Learned estimates of DFT results for materials that may not exist (not simulated directly):

Formula & Space group & Functional & Smallest eigenvalue of the unscreened plasma frequency tensor [eV] \\
\hline
tetragonal CaSnRu2Fe2 & P4mm & ML-DFT-r2SCAN & 1.47 \\
cubic ordered SrTiIn3.5Ga3.5P & Fm-3m & ML-DFT-r2SCAN & 2.29 \\
LaY3Ag2 & P4/mmm & ML-DFT-r2SCAN & 2.34 \\
orthorhombic In3GaMg3 & Cmmm & ML-DFT-r2SCAN & 7.07 \\
monoclinic RhCu2Sc8 & C2/m & ML-DFT-r2SCAN & 1.30 \\
trigonal LuNi2Sb8IrAu2 & P3m1 & ML-DFT-r2SCAN & 2.88 \\
Y4Cu3In & P4/mmm & ML-DFT-r2SCAN & 3.72 \\
monoclinic PbPd2La & C2/m & ML-DFT-r2SCAN & 2.72 \\
orthorhombic Al9Cu2Sr3 & Immm & ML-DFT-r2SCAN & 3.18 \\
tetragonal Zn12Ag5Y2 & I4/mmm & ML-DFT-r2SCAN & 4.30 \\
hexagonal AlSc2C & P6_3/mmc & ML-DFT-r2SCAN & 0.72 \\
tetragonal ZnInZr & P4/nmm & ML-DFT-r2SCAN & 2.80 \\
monoclinic Ge2HgSe3 & P2_1/m & ML-r²SCAN+rVV10 & 0.83 \\
trigonal In2Cu3NiZr2 & P3m1 & ML-DFT-r2SCAN & 2.34 \\
SrLaCd & I4mm & ML-DFT-r2SCAN & 1.79 \\
orthorhombic RhCo6Zn13S2 & Imm2 & ML-DFT-r2SCAN & 1.51 \\
rhombohedral Ca2ZrB6Pt9 & R3m & ML-DFT-r2SCAN & 2.69 \\
tetragonal SnIn4N & P4mm & ML-DFT-r2SCAN & 4.38 \\
tetragonal PdMg4Ba5 & P4/mmm & ML-DFT-r2SCAN & 2.86 \\
orthorhombic BaSeZn2 & Cmcm & ML-DFT-r2SCAN & 1.64 \\
rhombohedral Pt2PdSc4 & R-3m & ML-DFT-r2SCAN & 3.36 \\
tetragonal AuPdCu6Al4Li6 & P4/mmm & ML-DFT-r2SCAN & 6.29 \\
trigonal CuPt2Pd2 & P3m1 & ML-DFT-r2SCAN & 4.47 \\
orthorhombic Au4PdRhSr2 & Amm2 & ML-DFT-r2SCAN & 2.80 \\